Values estimated by a neural network for known or invented materials.

Compound & Symmetry & System & Functional & Migration energy barrier [eV] \\
\hline
Sn2Ti6S & No. 189 & S hopping between interstitial positions, path: the easiest & ML-r2SCAN+rVV10 on a learned potential's paths & 1.69 \\
FeLaBa2O5 & No. 14 & V_O migration, ion charge: -2, path: the easiest & ML-r2SCAN on a learned potential's paths & 0.53 \\
BaZrO3 & Pnma & O migration by the vacancy mechanism, charge: -2, path: the easiest & ML-HSE06 on a learned potential's paths & 0.57 \\
RhSbO4 & C2/m & Rh migration by the interstitial mechanism, charge: 3, path: the easiest & ML-HSE06 on a learned potential's paths & 1.24 \\
CuLaCaTe3 & No. 63 & V_Te migration, path: the easiest & ML-HSE06 on a learned potential's paths & 1.35 \\
Mg5Ge2As6 & No. 55 & Mg hopping between interstitial positions, ion charge: 2, path: the easiest & ML-HSE06 on a learned potential's paths & 0.59 \\
TaAsO4 & No. 141 & O hopping between interstitial positions, path: the easiest & ML-r2SCAN on a learned potential's paths & 0.98 \\
Zn3BN3 & No. 155 & Zn hopping between interstitial positions, path: the easiest & ML-r2SCAN on a learned potential's paths & 0.39 \\
AlB3C3 & No. 12 & V_B migration, ion charge: 3, path: the easiest & ML-r2SCAN on a learned potential's paths & 1.70 \\
GaRhY & No. 63 & V_Y migration, path: the easiest & ML-r2SCAN on a learned potential's paths & 1.36 \\
Al3Si2Ge6W & No. 191 & V_Si migration, path: the easiest & ML-r2SCAN on a learned potential's paths & 1.19 \\
lutetium pyrogermanate (Lu2Ge2O7) & No. 12 & V_Lu migration, ion charge: 3, path: the easiest & ML-HSE06 on a learned potential's paths & 1.55 \\